Learned estimates of DFT results (not calculations):

* AsSbF6 [R-3]: ML-hybrid DFT (HSE06) predicted band gap Eg 4.93 eV
* SrPdO3 [P-31c], (0001) facet: ML-r2SCAN+rVV10 VBM depth below vacuum 3.26 eV
* Ba0.5Sr0.5HfO3/LaScO3 heterojunction, strained to GdScO3 (001): an ML model of a dielectric-dependent hybrid+SOC (remark: this method failed a lab check) valence-band offset (Ba0.5Sr0.5HfO3 minus LaScO3) -0.50 eV
* Cu2CdGeSeS3 [P-3m1]: ML-DFT (r2SCAN) CBM effective mass 0.125 m_e
* Si3Sn2Se2 [R-3m]: ML-DFT (r2SCAN) bulk modulus 31.5 GPa
* Cr2Mo3O12 [R-3c]: ML-r2SCAN+U and HSE06 static dielectric constant κ 6.6
* FeB [Fm-3m], neutral B monovacancy, B-rich: ML-DFT (r2SCAN) formation energy E_f 0.41 eV
* GaN/In0.125Al0.375Ga0.5N heterojunction, strained to ZnO (10−10): ML-HSE06+SOC (remark: this method failed a lab check) valence-band offset (GaN minus In0.125Al0.375Ga0.5N) 0.12 eV
* a-Hf0.47In0.46W0.07O1.84: ML-DFT (r2SCAN) (remark: a learned potential made the glass) static relative permittivity εr 18.0
* CrRu3Si3 [Pnma]: ML-DFT (r2SCAN) shear modulus μ 106 GPa
* Co2FeTi [Fm-3m], (331) facet: ML-DFT (r2SCAN) workfunction 4.11 eV
* Sr8Se5S2 [Pnn2]: ML-DFT (r2SCAN) formation energy from the elements -2.17 eV atom⁻¹
* W3Zr on amorphous HfO2: ML-DFT (r2SCAN) (remark: a learned potential made the glass; this method failed a lab check) effective workfunction Φ_eff 3.65 eV
* Fe0.76Ta0.03P0.21 metallic glass: ML-DFT (r2SCAN) (remark: a learned potential made the glass) mass density (ρ) 7.53 g/cm³
* tetragonal BiOF(001) with a pyrite-type PtAs2(100) overlayer: ML-r2SCAN+rVV10 with HSE06 band edges valence-band offset (PtAs2 minus BiOF) 2.89 eV
* amorphous Ta50Si26Sr24 oxynitride with 40% N: ML-hybrid DFT (HSE06) (remark: a learned potential made the glass) predicted energy gap including band tails 3.45 eV